Estimates, from a fitted model

For each compound: ML-estimated energy gap [electron-volts]; ML-estimated static dielectric constant; ML-estimated optical dielectric constant
AgZnIn$_{0.25}$Ga$_{0.75}$Se$_{3}$ = 1.78 9.9 6.6
Cs$_{2}$Ge(PSe$_{3}$)$_{2}$ [P2$_{1}$/c, monoclinic] = 1.89 9.4 5.3
Yb$_{0.97}$Ho$_{0.03}$ClO = 5.11 10.8 3.46
Ba2Nb0.15P0.85N3 = 2.42 17.1 5.1
Cu$_{10}$Ge$_{5}$Pb$_{3}$S$_{18}$ = 1.68 14.3 8.3
GaSb0.2As0.8 = 0.96 13.9 12.0
VGaO$_{4}$ = 3.03 10.5 4.11
Sc$_{3}$Sb$_{4}$Pt$_{3}$ = 0.35 26.5 20.0